Estimated by a model fitted to DFT

1. bixbyite Sc2O3, interstitial N atom in charge state +1: ML-estimated HSE06 hopping barrier for long-range diffusion 1.99 eV
2. 4H-SiC, antimony on the carbon site paired with an extra, interstitial nitrogen atom: ML-HSE06 charge-neutral pair binding energy 1.63 eV
3. wurtzite AlN in P63mc, complex of a Sc atom occupying an Al site and interstitial Na: surrogate HSE06 neutral complex dissociation energy 0.37 eV
4. monoclinic HfO2, interstitial Be next to interstitial O: ML-predicted HSE06 binding energy of the +2 complex 0.2 eV
5. InP, pair made of interstitial vanadium and interstitial iron: ML-estimated HSE06 (remark: shallow levels aren't counted) ε(+/2+) − E_v 0.68 eV
6. α-quartz SiO2, V_Si-Cu_i pair: surrogate HSE06 reaction energy gain for v_Si(-2) + Cu_i(+1) → v_Si–Cu_i(-1) 5.23 eV
7. ZnSe, P on the Zn site paired with a Zn vacancy carrying total charge +1, zinc-blende: ML-estimated r2SCAN energy barrier for diffusion (excluding formation) 2.27 eV
8. 2H-MoS2 in P63/mmc, C at an interstitial site in the first coordination shell of Zr occupying one Mo site: estimated HSE06 (remark: shallow levels aren't counted) transition level above valence band (0/-1) 1.3 eV